* Ba₄ZrSe₆ (R-3c, no. 167): ML-DFT (r2SCAN) ion-clamped dielectric constant (r²SCAN) 6.13
* Zn(0001) on top of C(001) (diamond type): ML-r2SCAN+rVV10 (remark: this method failed a lab check) ideal work of separation (W_sep) 2.16 J/m2
* monolayer BiOBr on Sn(100): ML-r2SCAN+rVV10 work of adhesion W_adh for rigid separation 0.28 J/m2
* Fe(110)/BaHBr(101) stack, fit 4: ML-r2SCAN+rVV10 (remark: this method failed a lab check) separation work 1.05 J/m2
* Pr₄O₅Te (P-3m1, no. 164), (10-12) face: ML-DFT (r2SCAN) specific surface energy 0.73 J/m2
* Y₄V₂FeO₁₁ (Pna2₁, no. 33): ML-r2SCAN+U (remark: without LO-TO splitting) highest-frequency Γ mode without LO–TO splitting 733 cm-1
* MnFeCu4S6 (P21/m): ML-hybrid DFT (HSE06) estimated band-gap energy 0.00 eV
* PtRu₃Fe₂ (P-4m2, no. 115), (001) face: ML-DFT (r2SCAN) WF 4.99 eV